Surrogate-model predictions:

Within ML-r²SCAN+rVV10, Ba$_2$ZnN$_2$(110) on SrTiO$_3$(100) (remark: this method failed a lab check) is found to have an interface separation energy of 2.10 J/m^2. Within ML-RPBE, a cubic GaZn$_3$Pt$_2$Li$_2$(110) slab in Pn$\bar{3}$m is found to have a RPBE-calculated adsorption energy E$_{ads}$ for OH of -0.75 eV. hexagonal Ni$_3$Co in P6$_3$/mmc was studied in ML-r²SCAN (remark: without LO-TO splitting), where its top zone-centre optical mode equals 284 cm^-1. Within ML-r²SCAN+rVV10, orthorhombic PdNi$_2$S$_4$ in Imma is found to have a shear modulus of elasticity of 41.0 GPa. Within ML-r²SCAN+rVV10, orthorhombic Cs$_2$CN$_2$ in Immm is found to have a CBM effective mass of 0.62 m₀. amorphous Zr49La29Si13Ti9 oxide was studied in ML-r²SCAN (remark: a learned potential made the glass), where its DC dielectric constant equals 21.1. Within ML-r²SCAN, orthorhombic Ga$_3$In$_{11}$Ti$_6$Mg$_{24}$N$_8$ in Cmcm is found to have a shear modulus of elasticity of 45.0 GPa. MgScZrN3 in P3m1 was studied in ML-r²SCAN, where its ΔE$_f$ equals -1.77 eV atom⁻¹.